Machine-learning estimates, not calculations

cubic yttria (Ia$\bar{3}$, cubic), defect pair of Y-site Ca and Y-site P by estimated DFT-HSE06 (remark: shallow levels aren't counted) => (+/2+) defect level above the top of the valence band 0.53 eV
zircon (ZrSiO$_{4}$), defect pair of Si-site Mn and H at an interstitial site by surrogate DFT-HSE06 => pairing energy (positive = bound) for ($\mathrm{Mn_{Si}}$-$\mathrm{H_{i}}$) (q = +3) formed from $\mathrm{Mn_{Si}}$ (q = +2) + $\mathrm{H_{i}}$ (q = +1) -0.52 eV
beta-gallium(III) oxide (C2/m, monoclinic), defect pair of Ga-site La and Ga-site Mo by estimated DFT-HSE06 => pairing energy (positive = bound) for E$_{F}$ at midgap 0.11 eV
2H-MoS2 (P63/mmc), interstitial H next to interstitial O by ML-predicted DFT-HSE06 (remark: shallow levels aren't counted) => (0/+) defect level above the top of the valence band 1.01 eV
wurtzite beryllia, W interstitial migration, q=+6 by surrogate DFT-r2SCAN => migration barrier 3.67 eV
cubic indium(III) phosphide (F$\bar{4}$3m, cubic), defect pair of P-site Ga and In-site Si by surrogate DFT-HSE06 => pairing energy (positive = bound) for E$_{F}$ at midgap 0.68 eV
beta-silicon nitride, defect pair of Si-site Ag and Si-site Cd by ML-DFT-HSE06 => pairing energy (positive = bound) for ($\mathrm{Ag_{Si}}$-$\mathrm{Cd_{Si}}$) (q = -5) formed from $\mathrm{Ag_{Si}}$ (q = -3) + $\mathrm{Cd_{Si}}$ (q = -2) -2.16 eV
α-quartz SiO2 (P3221), Li on Si's site next to Te on O's site by ML-estimated DFT-HSE06 (remark: shallow levels aren't counted) => (−/0) defect level below the bottom of the conduction band 4.44 eV
zinc-blende gallium(III) phosphide (F$\bar{4}$3m, cubic), defect pair of P-site F and Ga-site In by estimated DFT-HSE06 => pairing energy (positive = bound) for ($\mathrm{F_{P}}$-$\mathrm{In_{Ga}}$) (q = -2) formed from $\mathrm{F_{P}}$ (q = -2) + $\mathrm{In_{Ga}}$ (q = 0) 0.76 eV
w-aluminum nitride, defect pair of Al-site Mn and vanadium at an interstitial site by ML-predicted DFT-HSE06 (remark: shallow levels aren't counted) => (0/+) defect level above the top of the valence band 3.33 eV
anatase titania, defect pair of Ti-site Al and O-site Si by ML-predicted DFT-HSE06 => pairing energy (positive = bound) for ($\mathrm{Al_{Ti}}$-$\mathrm{Si_{O}}$) (q = -3) formed from $\mathrm{Al_{Ti}}$ (q = -1) + $\mathrm{Si_{O}}$ (q = -2) -0.02 eV
garnet Y$_{3}$Al$_{5}$O$_{12}$, diffusion of the $\mathrm{Cl_{O}}$-$\mathrm{V_{O}}$ complex, q=+3 by ML-estimated DFT-HSE06 => migration barrier 1.99 eV